A machine-learned model estimated all of the following values to approximate the stated functional; they are not calculations or measurements. Some random noise has been added.

With exchange and correlation described by estimated HSE, the pair binding energy (positive if bound) for neutral defects for a defect pair of substitutional fluorine on the germanium site and substitutional tungsten on the germanium site in zinc-blende SiGe (ordered alloy structure) is about 1.2 eV.
Applied to the complex formed when the Li_i defect joins a monovacancy with one Te substituted in its first shell in Si, estimated HSE gives the capture energy (drop in energy on adding one neutral interstitial to the neutral cluster) as about 1.6 eV.
Estimated HSE puts the binding energy (positive if they attract) (between neutral defects) for Nb_Ge-Y_Ge in zinc-blende SiGe (an ordered alloy) at 2.5 eV.
In estimated HSE, the association energy for neutral pair from neutral constituents (positive if bound) associated with an yttrium–ruthenium defect pair (Y_Ge–Ruᵢ) in diamond-cubic Ge is 2.6 eV.
With exchange and correlation described by estimated HSE, the pair binding energy for neutral pair from neutral constituents (energy released on pairing) for Ag on Si's site next to S on Si's site in diamond cubic Si (Fd-3m) is about 2.3 eV.
In this work, the stepwise interstitial binding energy for the defect in α-Ge made by adding a single cobalt interstitial to a vacancy whose nearest neighbours include four Al (remark: all defects neutral) at the estimated HSE level is about 2.06 eV.
The entry for interstitial copper attached to a vacancy decorated with three In on adjacent substitutional sites in diamond cubic Si (Fd-3m) records the estimated HSE sequential binding energy (energy with which the preformed neutral cluster holds one further neutral interstitial) as about 1.1 eV.
